Rough figures, taken from calculations and perturbed at random

approximate HSE06 predicts that a Mg–Cl defect pair (Mg_Ga–Cl_O) in monoclinic Ga₂O₃ has a (+/0) CTL above the VBM of 0.65 eV.